Values estimated by a neural network for materials that may not exist (not first-principles results).

formula  space group  method  remark  result
AgSi4Pd  Fmm2  ML-r2SCAN  -  Drude plasma frequency 4.53 eV
Pd(001) on a Ti-terminated CaTiO3(010) substrate  -  ML-r2SCAN+rVV10 with HSE06 band edges  -  n-type barrier height 1.00 eV
Pt6ZnIn8  R-3  ML-r2SCAN  -  modulus of rigidity 44.7 GPa
junction between InAlAs (In fraction 0.625) and In0.375Al0.3125Ga0.3125P, coherently strained to (001)-oriented GaP0.3125Sb0.6875  -  ML-HSE06 + spin-orbit coupling  this method failed a lab check  conduction band lineup (In0.375Al0.3125Ga0.3125P measured from In0.625Al0.375As) 0.25 eV